PbTiO3/SrZrO3 grown on LSAT(001)
functional: an ML model of a dielectric-dependent hybrid + spin-orbit coupling
remark: this method failed a lab check
barrier height for holes going from the first layer to the second layer: 1.60 eV

YZr2Zn (space group P4mm, no. 99)
functional: ML-hybrid DFT (HSE06)
estimated Eg: 0.00 eV

ZnFeRuO6(10-12) slab (space group P-31c, no. 163), from the bulk band edges
functional: ML-DFT (r2SCAN)
E_vac − E_VBM: 6.81 eV

NaSbO3/Sr0.5Ca0.5TiO3 on SrTiO3(001)
functional: an ML model of a dielectric-dependent hybrid + spin-orbit coupling
remark: this method failed a lab check
barrier height for holes going from the first layer to the second layer: -1.07 eV

CsLiP2O6 (space group Fdd2, no. 43)
functional: ML-DFT (r2SCAN)
effective mass of a hole (m*h): 17.7 m_0

Sr0.5Ca0.5SnO3/LaAl0.5Sc0.5O3 on SrTiO3(001)
functional: an ML model of a dielectric-dependent hybrid + spin-orbit coupling
remark: this method failed a lab check
barrier height for electrons going from the first layer to the second layer: 2.17 eV

AlAs0.625Sb0.375/In0.875Ga0.125P0.4375Sb0.5625 grown on InP(001)
functional: ML-HSE06 + spin-orbit coupling
remark: this method failed a lab check
barrier height for holes going from the first layer to the second layer: -0.66 eV

Ti7Mn14AlRh15 (space group Imm2, no. 44)
functional: ML-DFT (r2SCAN)
estimated Eg: 0.00 eV

CaSnO3/CaHf0.25Sn0.75O3 grown on BaGeO3(001)
functional: an ML model of a dielectric-dependent hybrid + spin-orbit coupling
remark: this method failed a lab check
barrier height for holes going from the first layer to the second layer: -0.06 eV

Mn4SiO7 (space group P63)
functional: ML-r²SCAN+U
bulk modulus: 131 GPa

SnGeO4 (space group Cmmm, no. 65), N at the O position (N_O)
functional: ML-r²SCAN with HSE06 band edges
remark: further charges may be stable
acceptor ionization energy (0/-): 2.32 eV

Sc2AlFeTe2O12 (space group P-42m)
functional: ML-DFT (r2SCAN)
ΔHf: -2.26 eV per atom

BaAlGaPdRh (space group P-1)
functional: ML-DFT (r2SCAN)
estimated Eg: 0.00 eV

RbCu2AuS2 (space group C2/m, no. 12), Sr at the Au position (Sr_Au)
functional: ML-r²SCAN+rVV10 with HSE06 band edges
remark: further charges may be stable
acceptor ionization energy (0/-): 2.08 eV

BaSe2 (space group C2/c, no. 15), Sb at the Se position (Sb_Se)
functional: ML-DD-RSH-CAM
remark: further charges may be stable
acceptor ionization energy (0/-): 1.48 eV

Ir(110) [Fm-3m]/LiNbO3(11-20) [R3c] interface
functional: ML-r²SCAN+rVV10 with HSE06 band edges
remark: this method failed a lab check
n-type SBH: 1.46 eV